Machine-learning estimates for real and hypothetical materials:

- Ba2Co2O5 (P21): ML-r2SCAN meta-GGA electronic permittivity 5.19
- Ba2FeAlO5 (Imma), calculated at 300 K: ML-r2SCAN+U isotopically pure lattice thermal conductivity 2.62 W/(m K)
- In0.5Ga0.5As0.75P0.25/Si0.0625Ge0.9375 on GaAs0.5625Sb0.4375(110): ML-HSE06 + spin-orbit coupling (remark: this method failed a lab check) electron barrier from the first layer into the second -0.10 eV
- Si0.7Y0.18W0.07Mg0.05O1.404N0.351 glass: ML-r2SCAN+rVV10 (remark: a learned potential made the glass) Young's modulus 99 GPa
- K2CaY2UCS5 (P2/m): ML-r2SCAN meta-GGA electron effective mass 1.71 electron masses
- Sr2CoO3Br (P21/m): ML-r2SCAN+U predicted band gap 1.48 eV
- CaSnO3 (R3c), (01-12) surface: ML-r2SCAN meta-GGA surface energy 1.44 J/m²
- PaAu2SiSe2S2 (C2): ML-HSE06 hybrid DFT predicted band gap 1.50 eV
- Ta2Zr2O9/GaN: ML-r2SCAN with hybrid band edges (remark: a learned potential made the glass; this method failed a lab check) electron barrier 1.32 eV
- Cd3Se2S (C2): ML-r2SCANh static dielectric constant 9.5
- Nb3Hf5 (Im-3m), (211) surface: ML-r2SCAN meta-GGA surface energy 1.99 J/m²
- Y2NiIrN2 (P4_2/mnm): ML-r2SCAN meta-GGA bulk modulus 175 GPa